Rough figures, taken from calculations and perturbed at random

Calculations on a pair made of N on a lattice site and Be on a lattice site in carbon (Fd-3m, #227) with approximate HSE06 yield a complex binding energy for neutral pair from neutral constituents (> 0 is attractive) of 6.11 eV.
With approximate HSE06, we obtain for a pair made of a Li interstitial defect and Ti replacing Hf in m-hafnium dioxide a complex binding energy for Ti_{Hf}[-] + Li_{i}[+] ⇌ (Ti_{Hf}-Li_{i})[0] (> 0 is attractive) of 0.71 eV.
With approximate HSE06, we obtain for a pair made of Si replacing Hf and La replacing Hf in ordered Hf0.5Zr0.5O2 (Pc, #7) (atomically ordered alloy) (remark: La_Hf–Si_Hf(-1) can rearrange into a lower defect) a complex binding energy for La_{Hf}[-] + Si_{Hf}[0] ⇌ (La_{Hf}-Si_{Hf})[-] (> 0 is attractive) of 0.65 eV.
With approximate HSE06, we obtain for a pair made of Ti replacing In and Si replacing In in bixbyite indium sesquioxide a complex binding energy for Si_{In}[+] + Ti_{In}[+] ⇌ (Si_{In}-Ti_{In})[2+] (> 0 is attractive) of 0.54 eV.
Calculations on a pair made of Ca replacing Al and C replacing Al in alpha-aluminium oxide (R-3c, #167) with approximate HSE06 yield a complex binding energy for C_{Al}[0] + Ca_{Al}[-] ⇌ (C_{Al}-Ca_{Al})[-] (> 0 is attractive) of 0.83 eV.
Calculations on a pair made of a Ge vacancy and Hf replacing Ge in hexagonal germanium oxide with approximate HSE06 (remark: v_Ge can rearrange into a lower defect) yield a complex binding energy for neutral pair from neutral constituents (> 0 is attractive) of 2.41 eV.
With approximate HSE06, we obtain for a pair made of Ti replacing Hf and N replacing O in hafnon (hafnium orthosilicate) a complex binding energy for neutral pair from neutral constituents (> 0 is attractive) of 0.16 eV.
With approximate HSE06, we obtain for a pair made of an O interstitial defect and P on a lattice site in diamond-cubic germanium a complex binding energy for neutral pair from neutral constituents (> 0 is attractive) of 0.66 eV.
Calculations on a pair made of an O vacancy and F replacing O in m-zirconium oxide with approximate HSE06 yield a complex binding energy for F_{O}[+] + V_{O}[-] ⇌ (F_{O}-V_{O})[0] (> 0 is attractive) of 0.46 eV.
Calculations on a pair made of a Sr vacancy and Na replacing Sr in antiferrodistortive strontium titanium oxide with approximate HSE06 (remark: sensitive to the host's soft mode; the perfect host can distort, which the reference lacks; the host may rearrange around Na_Sr–v_Sr(0); the host may rearrange around v_Sr(0)) yield a complex binding energy for Na_{Sr}[-] + V_{Sr}[0] + h⁺ ⇌ (Na_{Sr}-V_{Sr})[0] (> 0 is attractive) of 1.01 eV.
With approximate HSE06, we obtain for a pair made of Be replacing Ga and Be replacing Ga in zinc blende gallium(III) arsenide (F-43m, #216) a complex binding energy for Fermi energy at mid-gap (> 0 is attractive) of -0.42 eV.
With approximate HSE06, we obtain for a pair made of O replacing P and O replacing P in cubic gallium(III) phosphide (remark: the host may rearrange around O_P–O_P(0)) a complex binding energy for O_{P}[0] + O_{P}[0] ⇌ (O_{P}-O_{P})[0] (> 0 is attractive) of 1.4 eV.